1L-PdS2 contacted by Au(110)
functional: ML-r2SCAN+rVV10 with HSE06 band edges
remark: this method failed a lab check
n-type Schottky barrier height: 0.51 eV

1L-BiOBr contacted by NbSe2
functional: ML-r2SCAN+rVV10 with HSE06 band edges
remark: this method failed a lab check
n-type Schottky barrier height: 0.87 eV

monolayer antimonene on Ta(111)
functional: ML-r2SCAN+rVV10 with HSE06 band edges
remark: this method failed a lab check
n-type Schottky barrier height: 1.21 eV

1L-PdSe2 contacted by NiAl(110)
functional: ML-r2SCAN+rVV10 with HSE06 band edges
remark: this method failed a lab check
n-type Schottky barrier height: 1.02 eV